ML-r2SCAN gives a-GeO2–Ta2O5–Al2O3 (76.5 mol% GeO2, 14.2 mol% Ta2O5, 9.3 mol% Al2O3) (remark: a learned potential made the glass) an energy of formation of -2.46 eV/atom.